# ML estimates for known or invented materials (not first-principles results)

When amorphous Bi79Te21 oxide is calculated with ML-r2SCAN+rVV10 (remark: a learned potential made the glass), the dens. is 7.84 g/cc.
When amorphous Zn22.7Bi16.5Ga5.3O55.5 is calculated with ML-r2SCAN+rVV10 (remark: a learned potential made the glass), the dens. is 7.03 g/cc.